{"compound": "Ca2Cu5Ga5", "space_group": "Pmmm, No. 47", "method": "ML-r2SCAN", "interconnect figure of merit ρλ [×10⁻¹⁶ Ω m²]": 13}
{"compound": "YRhZn3", "space_group": "P21/m, No. 11", "method": "ML-r2SCAN", "interconnect figure of merit ρλ [×10⁻¹⁶ Ω m²]": 17}
{"compound": "Ti2PdIn", "space_group": "P4/mmm, No. 123", "method": "ML-r2SCAN", "interconnect figure of merit ρλ [×10⁻¹⁶ Ω m²]": 13}
{"compound": "Ho4AsSnS2", "space_group": "P2/m", "method": "ML-r2SCAN", "interconnect figure of merit ρλ [×10⁻¹⁶ Ω m²]": 26}
{"compound": "Cu2Ag5", "space_group": "I4/mmm, No. 139", "method": "ML-r2SCAN", "interconnect figure of merit ρλ [×10⁻¹⁶ Ω m²]": 9}
{"compound": "LaHf2ScGa4Au4", "space_group": "R3m", "method": "ML-r2SCAN", "interconnect figure of merit ρλ [×10⁻¹⁶ Ω m²]": 43}
{"compound": "FeAuPtCu", "space_group": "I-4m2", "method": "ML-r2SCAN", "interconnect figure of merit ρλ [×10⁻¹⁶ Ω m²]": 11}
{"compound": "La2Co2Sn", "space_group": "C2/c", "method": "ML-r2SCAN", "interconnect figure of merit ρλ [×10⁻¹⁶ Ω m²]": 46}
{"compound": "Li10Rh2H7", "space_group": "P3m1, No. 156", "method": "ML-r2SCAN", "interconnect figure of merit ρλ [×10⁻¹⁶ Ω m²]": 35}
{"compound": "Ca4Ag2O", "space_group": "I4/mmm, No. 139", "method": "ML-r2SCAN", "interconnect figure of merit ρλ [×10⁻¹⁶ Ω m²]": 24}
{"compound": "Sr4Ca4MgGa2Au6", "space_group": "C2/m, No. 12", "method": "ML-r2SCAN", "interconnect figure of merit ρλ [×10⁻¹⁶ Ω m²]": 25}
{"compound": "SrPd2Ge", "space_group": "R-3m, No. 166", "method": "ML-r2SCAN", "interconnect figure of merit ρλ [×10⁻¹⁶ Ω m²]": 11}
{"compound": "Sc5Rh2Bi", "space_group": "I4/mcm, No. 140", "method": "ML-r2SCAN", "interconnect figure of merit ρλ [×10⁻¹⁶ Ω m²]": 27}
{"compound": "Th6In5Te4Au10", "space_group": "P42mc, No. 105", "method": "ML-r2SCAN", "interconnect figure of merit ρλ [×10⁻¹⁶ Ω m²]": 47}
{"compound": "Y3Te2O7", "space_group": "Fmmm, No. 69", "method": "ML-r2SCAN+U", "interconnect figure of merit ρλ [×10⁻¹⁶ Ω m²]": 54}
{"compound": "CaMgGe2", "space_group": "Pnma, No. 62", "method": "ML-r2SCAN", "interconnect figure of merit ρλ [×10⁻¹⁶ Ω m²]": 35}